Estimated by a model fitted to DFT

1. HfZrO4 (Pc), Si_Hf substitution next to Zn substituting for Hf, an ordered alloy: ML-predicted HSE06 (remark: shallow levels aren't counted) transition level above valence band (+1/0) 0.88 eV
2. C (Fd-3m), silicon on the carbon site paired with a C_i interstitial: estimated HSE06 (remark: shallow levels aren't counted) E(+1/0) − E_VBM 1.18 eV
3. h-BN, interstitial B beside substitutional Ca on the B sublattice: surrogate HSE06 (remark: shallow levels aren't counted) +1/0 ionization level above the VBM 2.42 eV
4. zinc-blende GaAs, oxygen on the arsenic site paired with interstitial nitrogen: estimated HSE06 (remark: shallow levels aren't counted) +1/0 level, VBM-referenced 0.02 eV